Estimated by a model fitted to DFT

Calculations on Fm-3m Ir(100) on Cmcm NiB(010) with ML-r²SCAN+rVV10 yield an interfacial work of separation of 4.14 J m⁻². Calculations on Ar(100) [Fm-3m] on a GeAsSe(001) [Pnna] substrate with ML-r²SCAN+rVV10 yield an interfacial work of separation of 0.14 J m⁻². With ML-r²SCAN+rVV10, we obtain for Pt(100) [Fm-3m] on an AlAs(110) [F-43m] substrate (remark: this method failed a lab check: work of separation) an interfacial work of separation of 3.44 J m⁻². With ML-r²SCAN+rVV10, we obtain for Mo(110)/corundum-structured In2O3(01−12) (remark: this method failed a lab check: a work of adhesion's change between two substrates) an interfacial work of separation of 3.04 J m⁻². With ML-r²SCAN+rVV10, we obtain for WSe2(0001) [P6_3/mmc] on a MoS2(0001) [R3m] substrate an interfacial work of separation of 0.4 J m⁻². Calculations on P63/mmc Na3P(10-10) on Fm-3m BaF2(111) with ML-r²SCAN+rVV10 yield an interfacial work of separation of 0.31 J m⁻². Calculations on ScAl3(110) [Pm-3m] on a Nb5Te4(100) [I4/m] substrate with ML-r²SCAN+rVV10 yield an interfacial work of separation of 1.05 J m⁻². Calculations on HoAuSn(110) [F-43m] on a RuSi(110) [P2_13] substrate with ML-r²SCAN+rVV10 yield an interfacial work of separation of 3.11 J m⁻². With ML-r²SCAN+rVV10, we obtain for Ta2C(10-10) [P-3m1] on a MgO(100) [Fm-3m] substrate (remark: this method failed a lab check: work of separation) an interfacial work of separation of 1.7 J m⁻². Calculations on W(110) [Im-3m] on a CsPbCl3(100) [Pm-3m] substrate with ML-r²SCAN+rVV10 (remark: this method failed a lab check: work of separation) yield an interfacial work of separation of 1.08 J m⁻². With ML-r²SCAN+rVV10, we obtain for Pm-3m TbHg(100) on Fm-3m HfN(100) an interfacial work of separation of 2.42 J m⁻². Calculations on PbClF(001) [P4/nmm] on a MgAl2O4(100) [Fd-3m] substrate with ML-r²SCAN+rVV10 yield an interfacial work of separation of 1.05 J m⁻². With ML-r²SCAN+rVV10, we obtain for YSi2(11-20) [P6/mmm] on a PbS(110) [Fm-3m] substrate (remark: this method failed a lab check: work of separation) an interfacial work of separation of 0.71 J m⁻². Calculations on V2GaC(0001) [P6_3/mmc] on a Co2MnGe(110) [Fm-3m] substrate with ML-r²SCAN+rVV10 yield an interfacial work of separation of 5.19 J m⁻². With ML-r²SCAN+rVV10, we obtain for LaH2(110) [Fm-3m] on a TaIrTe4(001) [Pmn2_1] substrate an interfacial work of separation of 0.97 J m⁻². Calculations on P6/mmm TiB2(0001) on Fm-3m Ir(110) with ML-r²SCAN+rVV10 yield an interfacial work of separation of 6.86 J m⁻². Calculations on I41md NbP(001) on Im-3m Na(100) with ML-r²SCAN+rVV10 yield an interfacial work of separation of 1.29 J m⁻². Calculations on I-42m NiSi3P4(102) on P2/c ScNbO4(110) with ML-r²SCAN+rVV10 yield an interfacial work of separation of 1.21 J m⁻². Calculations on Ni3Sn4(100) [C2/m] on a Sm(0001) [P6_3/mmc] substrate with ML-r²SCAN+rVV10 yield an interfacial work of separation of 3.1 J m⁻². Calculations on Fm-3m LiF(100) on Fm-3m CdF2(110) with ML-r²SCAN+rVV10 yield an interfacial work of separation of 0.66 J m⁻². Calculations on Li3NbO4(100) [I-43m] on a NiO(100) [Fm-3m] substrate with ML-r²SCAN+rVV10 yield an interfacial work of separation of 2.25 J m⁻². Calculations on Nb(110) [Im-3m] on a Nb3Pt(110) [Pm-3n] substrate with ML-r²SCAN+rVV10 yield an interfacial work of separation of 4.48 J m⁻². With ML-r²SCAN+rVV10, we obtain for LiPd(10-10) [P-6m2] on a RbTbSe2(10-11) [R-3m] substrate (remark: this method failed a lab check: work of separation) an interfacial work of separation of 1.03 J m⁻². Calculations on ScVO4(101) [I4_1/amd] on an YPtSb(110) [F-43m] substrate with ML-r²SCAN+rVV10 yield an interfacial work of separation of 1.37 J m⁻². With ML-r²SCAN+rVV10, we obtain for TiW(100) [Fd-3m] [bcc (100)] on a FeF2(101) [P4_2/mnm] substrate (remark: this method failed a lab check: work of separation) an interfacial work of separation of 2.19 J m⁻². Calculations on CaSnO3(010) [Pnma] on a Rb2HgO2(001) [I4/mmm] substrate with ML-r²SCAN+rVV10 yield an interfacial work of separation of 1.51 J m⁻². With ML-r²SCAN+rVV10, we obtain for P-31c Ti3O(0001) on P63/mmc AgCoO2(0001) (remark: this method failed a lab check: work of separation) an interfacial work of separation of 2.99 J m⁻². With ML-r²SCAN+rVV10, we obtain for Ti(10-10) [P6_3/mmc] on a Co2FeAl(100) [Fm-3m] substrate an interfacial work of separation of 5.52 J m⁻². With ML-r²SCAN+rVV10, we obtain for Nb(110) [Im-3m] on a BaSnO3(100) [Pm-3m] substrate (remark: this method failed a lab check: work of separation) an interfacial work of separation of 3.3 J m⁻². With ML-r²SCAN+rVV10, we obtain for Nb3Sn(110) [Pm-3n] on a BiVO4(010) [Pbcn] substrate (remark: this method failed a lab check: work of separation) an interfacial work of separation of 2.59 J m⁻². Calculations on ThIr5(11-21) [P6/mmm] on a Mg2SiO4(010) [Pnma] substrate with ML-r²SCAN+rVV10 (remark: this method failed a lab check: work of separation) yield an interfacial work of separation of 1.95 J m⁻². With ML-r²SCAN+rVV10, we obtain for Hf3Ge2(100) [P4/mbm] on a ScN(100) [Fm-3m] substrate (remark: this method failed a lab check: work of separation) an interfacial work of separation of 1.99 J m⁻².